{"formula": "film of NbO on ZnS(001)", "xc": "ML-r²SCAN", "specific interface energy γi [J/m^2]": -1.00}
{"formula": "film of YPt₃ on AlN(0001)", "xc": "ML-r²SCAN", "specific interface energy γi [J/m^2]": 1.60}
{"formula": "film of Pd₂As on ZnTe(110)", "xc": "ML-r²SCAN", "specific interface energy γi [J/m^2]": 0.67}
{"formula": "film of ZrZn on SiGe(110)", "xc": "ML-r²SCAN", "specific interface energy γi [J/m^2]": -0.06}